{"formula": "Sn2La5Se2", "sg": "Cmce, no. 64", "xc": "ML-r2SCAN+rVV10", "reflectance (dip in reflectance) [%]": 33.7}
{"formula": "I-4 Ti3Ge(110) deposited on P-6m2 tungsten carbide (10-10)", "xc": "ML-r2SCAN+rVV10", "contact potential [eV]": -1.74}
{"formula": "Pb2CaSrO4", "sg": "Pnma, no. 62", "xc": "ML-r2SCAN meta-GGA", "zero point energy [meV/atom]": 45.1}
{"formula": "Y2Pd4P3", "sg": "I-4m2", "xc": "ML-r2SCAN meta-GGA", "density [g/cm³]": 7.43}